Approximate values from a learned model for real and hypothetical materials (not calculations).

Bi₄Te₄AtIBr₂ (#57) by ML-r2SCAN shifted to the HSE06 gap+SOC -> direct absorption onset at α = 10 μm⁻¹ 1.45 eV
Ca₂Co₃ZnSn₄ (#115) by ML-r2SCAN -> electronic density of states at the Fermi level N(EF) 0.512 per eV per atom